Estimated by a model fitted to DFT

Q: What does surrogate HSE06 give for a W–Ni defect pair (W_Hf–Ni_i) in m-hafnium(IV) oxide?
A: The binding energy of the complex (W_Hf[1+] + Ni_i[0] ⇌ (W_Hf-Ni_i)[1+], energy released on pairing) is 0.56 eV.